Estimates for ideal, clean interfaces

## hexagonal YCu<sub>5</sub>(0001) covered by hexagonal SrAg<sub>5</sub>(0001)
ML-r2SCAN+rVV10 results
separation work: 2.48 J/m^2

## orthorhombic LaGaO<sub>3</sub>(110) covered by cubic ScPd<sub>3</sub>(111)
ML-r2SCAN+rVV10 results
remark: this method failed a lab check: work of separation
separation work: 1.71 J/m^2

## tetragonal Bi<sub>2</sub>O<sub>2</sub>Se(103) covered by hexagonal YB<sub>2</sub>(10-11)
ML-r2SCAN+rVV10 results
remark: this method failed a lab check: work of separation
separation work: 2.2 J/m^2

## cubic TiRu(100) covered by bcc Na(100)
ML-r2SCAN+rVV10 results
separation work: 1.57 J/m^2

## rhombohedral Fe<sub>2</sub>O<sub>3</sub>(01-12) covered by trigonal GaPO<sub>4</sub>(10-10)
ML-r2SCAN+rVV10 results
separation work: 0.81 J/m^2

## La(001) bonded to Sr-terminated SrZrO<sub>3</sub>(010) (orthorhombic perovskite structure)
ML-r2SCAN+rVV10 results
remark: this method failed a lab check: a work of adhesion's change between two substrates
ideal work of separation (W<sub>sep</sub>): 1.18 J/m^2

## P-3m1 Ta2C(10-10) on Fm-3m Au(110)
ML-r2SCAN+rVV10 results
separation work: 4.41 J/m^2

## tetragonal CuAu(101) covered by tetragonal CoSn<sub>2</sub>(101)
ML-r2SCAN+rVV10 results
separation work: 1.97 J/m^2